KLi$_4$NbSe$_5$ [C2/c, no. 15]
functional: ML-r2SCAN + SOC
r2SCAN E$_g$ w/ SOC: 1.38 eV

Tl$_5$AsS$_4$Cl$_2$ [Amm2, no. 38]
functional: ML-r2SCAN + SOC
r2SCAN E$_g$ w/ SOC: 1.58 eV

MgP$_2$N$_4$ [I-4, no. 82]
functional: ML-r2SCAN + SOC
r2SCAN E$_g$ w/ SOC: 4.79 eV

Ba$_2$CuGe$_2$As$_5$ [P-1, no. 2]
functional: ML-r2SCAN + SOC
r2SCAN E$_g$ w/ SOC: 0.27 eV

Li$_4$ZrO$_4$ [Cmcm, no. 63]
functional: ML-r2SCAN + SOC
r2SCAN E$_g$ w/ SOC: 5.09 eV

AgBaPS$_4$ [P2$_1$/m, no. 11]
functional: ML-r2SCAN + SOC
r2SCAN E$_g$ w/ SOC: 2.38 eV

C$_{21}$H$_{16}$BrY [P-1, no. 2]
functional: ML-r2SCAN + SOC
r2SCAN E$_g$ w/ SOC: 3.26 eV

HgPoB$_7$SbO$_{15}$ [P-1, no. 2]
functional: ML-r2SCAN + SOC
r2SCAN E$_g$ w/ SOC: 3.38 eV